{"formula": "Mn1 Pb2 Y1", "sg": "Pbam", "xc": "ML-r2SCAN", "predicted bandgap [eV]": 0.0}
{"formula": "O4 Sc2 Zn1", "sg": "Fd-3m", "case": "(110) facet, from the bulk band edges", "xc": "ML-HSE06", "IP [eV]": 6.7}
{"formula": "Y0.43Se0.4Si0.17 glass", "xc": "ML-r²SCAN+rVV10", "remark": "a learned potential made the glass", "density ρ [g/cc]": 4.8}
{"formula": "Al1 Be2 Cu1 Te4", "sg": "Pmn21", "case": "interstitial Mn atom", "xc": "an ML model of the study of a defect (r²SCAN, against HSE06's band edges)", "remark": "further charges may be stable", "mid-gap defect formation energy in the most favourable chemical-potential limit [eV]": 2.7}
{"formula": "Pnnm OsP2(010) on Cmc21 Si2N2O(010)", "xc": "ML-r²SCAN+rVV10 with HSE06 band edges", "valence band offset Ev(OsP2) − Ev(Si2N2O) [eV]": 1.4}
{"formula": "BaY2Si3O10", "sg": "P21/m", "case": "N on O's site", "xc": "ML-HSE06", "remark": "further charges may be stable", "(0/-) charge transition level above the VBM [eV]": 2.5}
{"formula": "Lu1 Si1 Ti1", "sg": "P4/nmm", "case": "interstitial Ti diffusion, path: the easiest", "xc": "ML-r²SCAN on a learned potential's paths", "diffusion energy barrier [eV]": 0.6}
{"formula": "LiSnPo2", "sg": "C2/c", "case": "(010) surface", "xc": "ML-r2SCAN", "E_vac − EF [eV]": 4.6}
{"formula": "PrTm2In4", "sg": "Cmmm", "xc": "ML-r2SCAN", "heat of formation [eV per atom]": -0.5}
{"formula": "K8 Na4 Sb1 Si3", "sg": "I4/mmm", "xc": "ML-r2SCAN", "compression modulus [GPa]": 11}
{"formula": "ZrIr4Pt2Al", "sg": "P4/mmm", "xc": "ML-r2SCAN", "plasma frequency ωp [eV]": 4.5}
{"formula": "Ca3VN3(001)/rhombohedral Al2O3(01-12) heterostructure, lattice match 3", "xc": "ML-r²SCAN+rVV10 with HSE06 band edges", "valence band offset Ev(Ca3VN3) − Ev(Al2O3) [eV]": 3.3}
{"formula": "Li2Sr3As5", "sg": "P4/mbm", "case": "(110) surface", "xc": "ML-RPBE", "E_ads(N) from RPBE [eV]": 0.8}
{"formula": "Li5 O10 Y3 Zn3", "sg": "I-4", "xc": "ML-r2SCAN", "total (electronic + ionic) dielectric constant": 16}
{"formula": "Co2 F1 Nb2 Sb1", "sg": "I-42d", "xc": "ML-r2SCAN", "optical permittivity ε_opt": 21}
{"formula": "As2 Mn2 Sr1", "sg": "I4/mmm", "case": "(101) facet, from the bulk band edges", "xc": "ML-r2SCAN", "IP [eV]": 4.4}